1. magnesium oxide (100) [Fm-3m] on ZrIr3(111) [Pm-3m]: ML-r2SCAN+rVV10 (remark: this method failed a lab check) work per unit area to separate the interface into two free surfaces 1.34 J m-2
2. KTaI6 (C2/c, no. 15), (10-1) surface: ML-r2SCAN+rVV10 VBM depth below vacuum 6.29 eV
3. CsEuSb (P4/nmm, no. 129): ML-r2SCAN+rVV10 electron effective mass 0.55 m0
4. FrBrO2F2 (Pca21, no. 29): ML-r²SCAN εs 5.78
5. Mg2Ti3O8 (P63mc, no. 186), H_O center, Δμ at the growth limit of lowest defect ΔHf: ML-r2SCAN with HSE06 band edges (remark: further charges may be stable) energy of defect formation with the Fermi level at the gap centre -0.69 eV
6. Er3Rh3Co8 (Immm, no. 71): ML-r²SCAN plasma frequency ωp 3.04 eV
7. ZrOs/indium phosphide (110) Schottky contact: ML-r²SCAN interface energy 0.28 J m-2
8. CaMnO3 (P-1, no. 2), (001) surface, from the bulk band edges: ML-HSE06 VBM depth below vacuum 6.03 eV
9. GdAgO2 (P63/mmc), neutral Gd vacancy, Gd-rich: ML-r²SCAN formation enthalpy 12.92 eV
10. AgBe2GaSe4 (Pmn21, no. 31): ML-HSE06+D3 ΔEf -0.68 eV atom⁻¹
11. Mg6AuIn3 (Pnnm): ML-r²SCAN plasma frequency ωp 5.24 eV
12. V6Cr4RePbO24 (P21, no. 4): ML-r2SCAN+U bulk modulus B0 117 GPa
13. CaMg2In4 (R-3m, no. 166): ML-r²SCAN ΔEf -0.24 eV atom⁻¹
14. Cs3SbPu2Se6 (C2/m, no. 12): ML-r2SCAN+rVV10 electron effective mass 17.8 m0
15. amorphous As9Se43Te48: ML-r2SCAN+rVV10 (remark: a learned potential made the glass) elastic modulus (E) 16.7 GPa
16. Zr3O2 (R-3m): ML-HSE06 predicted electronic band gap 0.00 eV